Properties predicted by machine learning for known or invented materials (not simulated directly):

At the ML model of a dielectric-dependent hybrid + SOC level, YInO$_3$/YGa$_{0.25}$Lu$_{0.75}$O$_3$, strained to LaAl$_{0.75}$Lu$_{0.25}$O$_3$ (001) (remark: this method failed a lab check) shows a conduction-band offset (YGa$_{0.25}$Lu$_{0.75}$O$_3$ minus YInO$_3$) of 1.28 eV.
According to ML-r2SCAN+U, MgMn$_3$F$_8$ [Pm-3m] has a compression modulus of 108 GPa.
According to ML-RPBE, the (301) surface plane of Fe$_5$Ni$_4$ [I4/mmm] has a RPBE-calculated oxygen adsorption energy ΔE_O* of -0.50 eV.
At the ML-r2SCAN+rVV10 level, CsAgThTe$_3$ [I-4] shows a valence-band hole effective mass of 0.92 m₀.
At the ML-r2SCAN+rVV10 with HSE06 band edges level, Fm-3m Ar(100) on Fd-3m ZnRh2O4(100) shows a valence-band offset (Ar minus ZnRh$_2$O$_4$) of -4.90 eV.
At the ML-r2SCAN+rVV10 level, a film of LiGa(111) (Fd-3m) on InP(110) (F-43m) (remark: this method failed a lab check) shows a work of separation of 1.02 J m-2.
According to ML-r²SCAN, the (001) surface plane of CsK$_2$Si$_2$NH$_4$F$_{20}$ [P2$_1$] (from the bulk band edges) has an ionization potential of 9.31 eV.
At the ML-r²SCAN level, a dilute Si solute in Zr [P6/mmm] shows a heat of solution with respect to the pure elemental solute of -0.95 eV.
According to ML-r²SCAN, S solute in Ti at 800 K has a segregation free energy at grain boundaries (ΔF$_{seg}$) of -0.48 eV.
At the ML-r2SCAN with HSE06 band edges level, V2Ga5 on Si(001), with segregated Sn (remark: this method failed a lab check) shows an E$_c$ − E$_F$ at the interface of 0.52 eV.
At the ML-r²SCAN level, BaAuInGa2 [Imm2] shows a compression modulus of 58 GPa.
At the ML-r²SCAN level, a dilute In solute in Cu [Fm-3m] shows a heat of solution with respect to the pure elemental solute of 0.38 eV.
According to ML-r²SCAN, the (0001) surface plane of Rh$_3$ZnP [R-3m] has a WF of 4.82 eV.
At the ML-r2SCAN+rVV10 level, Gd$_4$Zr$_2$Ta$_4$As$_3$Se$_{13}$ [Pmm2] shows a predicted band gap of 0.00 eV.
According to an ML model of the study of a defect (r2SCAN, against HSE06's band edges), a hydrogen interstitial in Ba$_2$ZrO$_4$ [I4/mmm] (remark: further charges may be stable) has a mid-gap defect formation energy in the most favourable chemical-potential limit of 0.65 eV.
At the ML-r2SCAN+rVV10 level, single-layer PdS$_2$/HfSiS shows an unrelaxed interfacial cleavage energy of 0.29 J m-2.
According to ML-r2SCAN+rVV10 with HSE06 band edges, HfO$_2$(101) (P4$_2$/nmc) covered by ErMg(100) (Pm-3m) (remark: this method failed a lab check; 4f levels left out) has an E$_c$ − E$_F$ at the interface of 1.37 eV.
According to ML-r²SCAN, one platinum and one boron atom with their lattice sites swapped in Pt$_5$BAs [P4/mmm] (charge: 0) has a formation energy of a close antisite pair of 2.08 eV.
According to ML-r2SCAN+U and HSE06, NaCrW$_2$O$_8$ [P2/c] has a static dielectric constant ε$_0$ of 12.7.
At the ML-r²SCAN level, amorphous Zr88Mo12 oxide (remark: a learned potential made the glass) shows a low-frequency dielectric constant of 22.9.
According to ML-r2SCAN+rVV10, YBaSe [P4$_3$32] has a compression modulus of 32.0 GPa.
According to ML-HSE, the (0001) surface of SrCaBiO4 [R3] (from the bulk band edges) has an ionization potential of 3.84 eV.
At the ML-r2SCAN+rVV10 level, Cs4Rb3HSe6 [P21/c] shows a rigidity modulus of 7.5 GPa.
At the ML-r2SCAN with HSE06 band edges level, a germanium-site vacancy in HfGe$_2$N$_4$ [C2/m] (remark: further charges may be stable) shows an acceptor ionization energy (0/-) of 1.81 eV.
According to ML-r²SCAN, Li$_3$Nb$_2$SbO$_6$F$_6$ [C2] (remark: without LO-TO splitting) has a top zone-centre optical mode of 908 cm⁻¹.
According to ML-r2SCAN+rVV10, amorphous Ge43Si39Zr18 oxide (remark: a learned potential made the glass) has a Young's modulus of 59 GPa.
At the ML-r2SCAN+rVV10 level, amorphous B-Al-Si-O-N (cation ratio B:Al:Si = 36:33:31, N/(N+O) = 0.2) (remark: a learned potential made the glass) shows a volumetric mass density of 2.45 g/cc.
At the ML-r²SCAN level, MnPt4 [I4/m] shows a bare plasma frequency ω$_{pl}$ of 3.22 eV.
At the ML-HSE level, a potassium-site vacancy in KErCdTe$_3$ [Cmcm] (remark: further charges may be stable; 4f levels left out) shows an acceptor ionization energy (0/-) of 0.02 eV.
According to ML-HSE06 + SOC, GaAs$_{0.125}$P$_{0.625}$Sb$_{0.25}$/In$_{0.5}$Ga$_{0.5}$As$_{0.25}$P$_{0.75}$, strained to AlAs (001) (remark: this method failed a lab check) has a valence-band offset (GaAs$_{0.125}$P$_{0.625}$Sb$_{0.25}$ minus In$_{0.5}$Ga$_{0.5}$As$_{0.25}$P$_{0.75}$) of 0.38 eV.
According to ML-r2SCAN+U+rVV10, Rb2KTiCl6 [P21/c] has a valence-band hole effective mass of 17.6 m₀.
At the ML-r²SCAN level, La$_2$NiIr$_3$As$_4$ [P-4m2] shows a compression modulus of 152 GPa.